Rough figures, taken from calculations and perturbed at random.

The value we adopt for the approximate r²SCAN partition energy E_part (in In0.5Al0.5As − in InP) of Fe_Al or Fe_In at the In0.5Al0.5As/InP(001) interface (2D concentration of 1.43×10¹⁴ atoms per cm²) is 0.1 eV.
The short answer is that the approximate HSE06 association energy (neutral pair from neutral constituents, positive = bound) for the In–Cu complex (In_Hf–Cu_i) in monoclinic HfO2 (P2_1/c, #14) is about 4.40 eV.
Entry for the O-decorated Σ3(112) boundary in Cu (interstitial position 3, 2× supercell): approximate r2SCAN (VASP, on a learned potential's structure, cutoff ev: 450, mesh ang: 32) segregation energy per point defect = -0.9 eV.
For the As–S complex (As_Si–S_C) in 4H-SiC, the approximate r²SCAN (3+/2+) defect level above the top of the valence band is 0.76 eV.
Density functional theory with approximate r²SCAN puts the solute-vacancy binding energy (positive = attractive) for V_Mo-mediated In_Mo diffusion in bcc Mo (Im-3m, #229) at 0.65 eV.
We report the approximate HSE06 association energy (neutral pair from neutral constituents, positive = bound) for Si on Ga's site next to interstitial F in InGaZnO4 (P2/m, an ordered alloy) (remark: Si_Ga–F_i(0) can rearrange into a lower defect; Si_Ga–F_i can rearrange into a lower defect; F_i can rearrange into a lower defect) as about 3.10 eV.
According to approximate HSE06, the segregation energy from bulk AlAs for interfacial As-site N in the AlAs/GaAs(001) heterostructure (2D concentration of 1.56×10¹⁴ atoms per cm²) equals -0.1 eV.
For the F–vacancy complex (F_O–V_O) in rhombohedral LaAlO3, we find the approximate r²SCAN lowest obtained energy ΔE_min at 4.03 Å defect spacing and charge +3, measured from the closest-pair configuration to be -0.20 eV.
With exchange and correlation described by approximate r2SCAN+rVV10 with HSE06 band edges, the ΔE_c (WSeTe relative to In2Se3-oct) for a WSeTe/In2Se3-oct van der Waals heterostructure (remark: unreliable, as it has next to no gap) is 1.78 eV.
[approximate PBE0] The (+/0) defect level above the top of the valence band for the Al–Sb complex (Al_Sn–Sb_Sn) in rutile SnO2 (P4_2/mnm, #136) is 1.7 eV.
Result for rhombohedral Al2O3(11-23) on Ba4Sb2O(001), approximate r2SCAN+rVV10 with HSE06 band edges level, ΔE_c (Al2O3 relative to Ba4Sb2O): about 2.33 eV.
The approximate r2SCAN (Ansatz, relaxing) functional places the segregation energy per point defect for W Σ3(112) with Si_W at the tight GB site (2× cell) at -0.20 eV.
Next is a TiNBr/MoSe2 van der Waals heterostructure (remark: unreliable, as it has next to no gap), where approximate r2SCAN+rVV10 with HSE06 band edges puts the ΔE_c (TiNBr relative to MoSe2) at about -1.4 eV.
The approximate HSE06 functional places the ΔE_v (In0.5Ga0.5As relative to InP) for the In0.5Ga0.5As/InP(001) interface at 0.39 eV.
